Estimates, from a fitted model

# ML-estimated band gap [eV]; ML-estimated point of fusion [K]; ML-estimated Debye temperature θ_D [K]; ML-estimated formation enthalpy [eV per atom]
In2PS2: 1.62, 1184, 220, -0.60
Gd3TaO7: 4.52, 2427, 410, -3.66
Rb2PtPb2Cl8: 2.37, 690, 140, -1.40
Sr3La0.75Bi0.25P3O12: 5.14, 1604, 420, -3.13
ordered ZnTe0.75Se0.25: 2.16, 1548, 240, -0.66
InSb0.07As0.93: 0.34, 1088, 240, -0.28
Ag4.9B11Li6O22Rb0.1: 3.74, 1067, 430, -2.20
Na0.5GeCa0.2Pb1.55S4: 2.09, 1020, 200, -0.68
BaMgSnS4: 2.82, 1354, 240, -1.43
BaCu2Ge0.1Sn0.9Se4 (No. 144): 1.65, 1113, 220, -0.84
Nd0.5Y0.5H3: 2.40, 1347, 440, -0.62
Ba5Al6CdSe15: 3.21, 1348, 200, -1.61
GaSe0.48Te0.52 (No. 160): 1.61, 1101, 190, -0.67
Zn0.1TeN0.9: 1.64, 621, 190, 0.53
KCaF3: 10.86, 1409, 420, -3.74
Cr4As2Br3: 1.50, 1162, 210, -0.63
K2CuSSe0.01O3.99Br2: 2.57, 750, 200, -1.59
germanous chloride: 4.09, 415, 180, -0.91
RbAuI4: 1.29, 605, 98, -0.63
BaCs4N2: 0.99, 680, 100, -0.28
LiCa0.95Sr0.05N: 2.22, 1342, 540, -0.75
CuIn0.8Al0.2Se2: 1.22, 1242, 230, -0.57
TlCoSe2: 0.51, 1008, 180, -0.36
Si2.97Sn0.03Os2: 0.95, 1988, 450, -0.42
Cs2Sn: 0.70, 774, 100, -0.33
Cu(SbF6)2: 3.78, 576, 240, -2.26
La10OS14: 2.81, 1924, 280, -2.59
TaFeS4: 0.87, 1418, 270, -0.87
Pb2ZnI6: 2.73, 654, 100, -0.62
NaLa0.75In0.25P2S7: 2.82, 985, 240, -0.93
CrFe0.5Al0.5Bi2O6: 2.17, 1404, 340, -1.85
PrTmTe0.02S2.98: 2.18, 1894, 280, -2.35